Machine-learning estimates, not calculations

At the ML-HSE06 level, the potassium–beryllium complex (K$_\text{i}$–Be$_\text{Zr}$) in monoclinic zirconia shows an E$_{bind}$ (Be$_\text{Zr}^{+}$ + K$_\text{i}^{+}$ -> (Be$_\text{Zr}$–K$_\text{i}$)$^{2+}$, positive = bound) of 0.96 eV. At the surrogate HSE06 level, the arsenic–arsenic complex (AsO–AsO) in sapphire (alumina) shows an E$_{bind}$ (As$_\text{O}^{0}$ + As$_\text{O}^{0}$ -> (As$_\text{O}$–As$_\text{O}$)$^{0}$, positive = bound) of 2.07 eV. According to ML-predicted HSE06, N on O's site next to Ni on Hf's site in HfO2 (Pca21) has an E$_{bind}$ (N$_\text{O}^{-}$ + Ni$_\text{Hf}^{2-}$ -> (N$_\text{O}$–Ni$_\text{Hf}$)$^{3-}$, positive = bound) of -0.22 eV. According to ML-HSE06, the vacancy–aluminum complex (VSi–AlSi) in diamond cubic silicon has an E$_{bind}$ (Al$_\text{Si}^{-}$ + V$_\text{Si}^{-}$ -> (Al$_\text{Si}$–V$_\text{Si}$)$^{2-}$, positive = bound) of 0.83 eV.